{"formula": "Ge35Sn27S38 glass", "xc": "an ML model of a learned potential", "density ρ [g/cc]": 4.48}
{"formula": "Si0.43La0.41Y0.16O1.541N0.116 glass", "xc": "an ML model of a learned potential", "density ρ [g/cc]": 4.73}
{"formula": "amorphous Ge20Se65S15", "xc": "an ML model of a learned potential", "density ρ [g/cc]": 3.65}
{"formula": "Ge49Br5Si27Se19 glass", "xc": "an ML model of a learned potential", "density ρ [g/cc]": 4.30}